ML estimates for known or invented materials (not first-principles results)

| Crystal | Method | Remark | Result |
|---|---|---|---|
| Sb2S2Se homobilayer | ML-r2SCAN+rVV10 | this method failed a lab check | energy per unit area required to separate the layers 0.30 J m⁻² |
| ZrSiS(001) deposited on Ge2ON2(110), lattice match 2 | ML-r2SCAN+rVV10 | this method failed a lab check | work per unit area to separate the interface into two free surfaces 0.7 J m⁻² |
| junction between β-(Al0.375Ga0.625)2O3 and β-Al0.75In0.25GaO3, pseudomorphic on β-In0.25Ga1.75O3(001) | an ML model of a dielectric-dependent hybrid+SOC | this method failed a lab check | valence-band edge of the first layer above that of the second layer 0.0 eV |
| Si3Ge(112) [diamond structure (110)] on an AgCoO2(10-10) substrate | ML-r2SCAN+rVV10 with HSE06 band edges | - | valence-band edge of the film above that of the substrate 1.4 eV |